Crystal & Space group & System & Functional & Remark & Ionization energy [eV] \\
\hline
rhombohedral strontium molybdenum oxide (Sr3Mo2O9) & No. 167 & (01-12) surface, from the bulk band edges & ML-r2SCAN & - & 6.8 \\
monoclinic strontium platinum oxide (Sr2PtO3) & No. 15 & (010) surface, from the bulk band edges & ML-r2SCAN+U & - & 2.4 \\
BaAlAgSe2S & Cmcm & (001) surface, from the bulk band edges & ML-HSE06 & - & 5.1 \\
orthorhombic bismuth tantalate(100) & No. 36 & from the bulk band edges & ML-HSE06 & - & 7.9 \\
SrAg2GeSe4 & I222 & (010) surface, from the bulk band edges & ML-r2SCAN+rVV10 & - & 4.7 \\
monoclinic Al(OH)2Cu·2H2O(100) & No. 15 & from the bulk band edges & ML-HSE06 & - & 4.9 \\
orthorhombic sodium lithium lead bromide (NaLiPbBr4) & No. 74 & (011) surface, from the bulk band edges & ML-HSE06 & - & 6.6 \\
monoclinic O1 S2 Tm2(110) & No. 14 & from the bulk band edges & ML-r2SCAN & 4f levels left out & 5.7 \\